Estimates, from a fitted model

Columns: ML-estimated lattice thermal conductivity [W/(m K)]; ML-estimated highest phonon frequency [cm⁻¹]; ML-estimated Vickers hardness [HV]; ML-estimated Debye characteristic temperature [K]
niobium tantalum cobalt antimonide Nb0.486Ta0.324CoSb (F-43m), 3.3 290 721 349
NiGeAs2, 7.1 282 586 295
Ca0.16Sr0.84Co2P2, 7.3 370 710 352
thallium gallium copper sulfide Tl0.9Ga2Cu0.1S3.5, 1.4 430 190 225
GeSbTe3, 0.75 266 110 174
osmium tin telluride OsSn2Te, 2.7 208 330 216
calcium erbium magnesium antimonide Ca3ErMg6Sb7, 2.2 261 270 273
HoTeSe, 2.7 197 230 207
SiAsS3, 3.2 577 110 216
TiInCo intermetallic, 6.7 278 639 342
GeSc3SbTe7, 0.9 252 190 204
AlAs0.31Sb0.69, 26 356 460 320
BaNi2As1.64P0.36, 3.3 283 420 249
lanthanum copper telluride LaCuTe2, 1.0 166 190 213
vanadium nickel selenide V9Ni3Se20, 2.8 318 330 234
YZn4Cu, 3.8 238 460 357
copper scandium sulfide Cu0.01Sc2S3, 3.6 372 450 415
calcium copper oxide CaCu2O2, 2.3 614 350 323
PrNi0.95Co0.05Si3, 5.9 395 722 443
strontium beryllium antimonide SrBe2Sb2, 7.3 468 420 297
ZrGe (zirconium monogermanide), 15 265 800 416